crystal; symmetry; system; functional; E_vac − E_VBM [eV]
Al4SiO8; P-1; (10-1) surface; ML-r2SCAN+rVV10; 7.02